# Neural-network predictions (not calculations)

According to ML-r2SCAN+rVV10, amorphous germanium titanium silicon oxide (Ge₀.₄₁Ti₀.₃₉Si₀.₂O₂) (remark: a learned potential made the glass) has a mean number of nearest neighbours around a cation of 4.4. At the ML-r2SCAN+rVV10 level, amorphous SiZrNbON (21.5 at.% Si, 13.6 at.% Zr, 2.6 at.% Nb, 33 at.% O and 29.2 at.% N) (remark: a learned potential made the glass) shows a mean number of nearest neighbours around a cation of 4.8. At the ML-r2SCAN+rVV10 level, amorphous Ga-Y-O (cation ratio Ga:Y = 80:20) (remark: a learned potential made the glass) shows a mean number of nearest neighbours around a cation of 4.9. At the ML-r2SCAN+rVV10 level, amorphous Sn36Zn34W16Ge14 oxide (remark: a learned potential made the glass) shows a mean number of nearest neighbours around a cation of 5.1. According to ML-r2SCAN+rVV10, amorphous silicon lead bismuth oxide (Pb/(Si+Pb+Bi) = 0.28, Bi/(Si+Pb+Bi) = 0.26) (remark: a learned potential made the glass) has a mean number of nearest neighbours around a cation of 4.6. According to ML-r2SCAN+rVV10, amorphous lanthanum aluminum oxide (La₀.₆₃Al₀.₃₇O₁.₅) (remark: a learned potential made the glass) has a mean number of nearest neighbours around a cation of 5.8. At the ML-r2SCAN+rVV10 level, amorphous hafnium zirconium tantalum aluminum oxide (Zr/(Hf+Zr+Ta+Al) = 0.16, Ta/(Hf+Zr+Ta+Al) = 0.1, Al/(Hf+Zr+Ta+Al) = 0.06) (remark: a learned potential made the glass) shows a mean number of nearest neighbours around a cation of 6.3. According to ML-r2SCAN+rVV10, amorphous La65Sb35 oxynitride with 50% N (remark: a learned potential made the glass) has a mean number of nearest neighbours around a cation of 5.4. According to ML-r2SCAN+rVV10, amorphous SiAlON (28.1 at.% Si, 12 at.% Al, 31.1 at.% O and 28.7 at.% N) (remark: a learned potential made the glass) has a mean number of nearest neighbours around a cation of 4.1. According to ML-r2SCAN+rVV10, amorphous IGZO (In:Zn:Ga = 50:37:13) (remark: a learned potential made the glass) has a mean number of nearest neighbours around a cation of 4.9. At the ML-r2SCAN+rVV10 level, amorphous titanium tungsten oxide (W/(Ti+W) = 0.26) (remark: a learned potential made the glass) shows a mean number of nearest neighbours around a cation of 5.4. According to ML-r2SCAN+rVV10, amorphous AlSiON (26.4 at.% Al, 17.6 at.% Si, 18.5 at.% O and 37.5 at.% N) (remark: a learned potential made the glass) has a mean number of nearest neighbours around a cation of 4.1.